Surrogate-model predictions

When TiW (111) [bcc (111)] on top of Ti3AlC2 (0001) is calculated with ML-estimated r²SCAN+rVV10, the work of separation is 4.26 J/m2. We ran ML-estimated r²SCAN+rVV10 on NaBr (110) on top of BAs (110) and found that its work of separation is 0.27 J/m2. When NbIr3 (100) on top of Zr (10-10) is calculated with ML-estimated r²SCAN+rVV10, the work of separation is 5.94 J/m2. We ran ML-estimated r²SCAN+rVV10 on BP (110) on top of La3TaO7 (001) and found that its work of separation is 0.87 J/m2. When P63/mmc Ti3Al(10-10) on P4/nmm ZrSiS(001) is calculated with ML-estimated r²SCAN+rVV10, the work of separation is 2.2 J/m2. When Ca3WO6 (10-1) on top of BiOBr (001) is calculated with ML-estimated r²SCAN+rVV10, the work of separation is 0.45 J/m2. We ran ML-estimated r²SCAN+rVV10 on Zn2SnO4 (001) [spinel (100)] on top of SnF3 (100) and found that its work of separation is 0.76 J/m2. We ran ML-estimated r²SCAN+rVV10 on TaNi2 (001) on top of Sr2TiO4 (001) (remark: this method failed a lab check: work of separation) and found that its work of separation is 1.23 J/m2.